- InGaTeS2 (space group Cmc21, no. 36), temp. 300 K: ML-r²SCAN+rVV10 Wigner coherence term as a percentage of total κL 2.3
- Sr2Ca4Si3Te6S6 (space group C222, no. 21), temp. 300 K: ML-r²SCAN+rVV10 Wigner coherence term as a percentage of total κL 32.6